Output of a DFT surrogate for possibly hypothetical materials (not first-principles results):

ML-r²SCAN+rVV10 predicts that amorphous Ge93Lu7 oxynitride with 50% N (remark: a learned potential made the glass) has a mass density ρm of 5.01 g cm⁻³.
ML-r²SCAN+rVV10 gives amorphous Ti79La21 oxynitride with 34% N (remark: a learned potential made the glass) a mass density ρm of 4.71 g cm⁻³.